Predictions of a model fitted to DFT (not calculations):

- trigonal Al<sub>2</sub>Ba<sub>4</sub>CN in P-3m1, #164, (0001) face: an ML model of the study of adsorption in HSE06 (starting from r2SCAN's structures) sulfur adsorption energy calculated with the HSE06 hybrid functional -2.48 eV
- BaSr2PtO6 in P21/c, (100) surface: an ML model of the study of adsorption in HSE06+D4 (starting from r2SCAN's structures) adsorption energy ΔE_S calculated with HSE06+D4 -0.59 eV